# Machine-learning estimates (not calculations)

[ML-r2SCAN+U] BaLaFe4O7 (C2): electron effective mass = 13.9 electron masses
[ML-r2SCAN+rVV10 with HSE06 band edges] P-1 CaGe2O5(10-1) on Pnma SrZnO2(001): valence offset (film less substrate) = -0.83 eV
[ML-DFT (r2SCAN)] K3NaGa12N24 (I-4c2): electron effective mass = 1.14 electron masses
[ML-DFT (r2SCAN)] monoclinic intermetallic Ta5Cr(001) surface (C2/m, #12): surface energy = 2.77 J/m²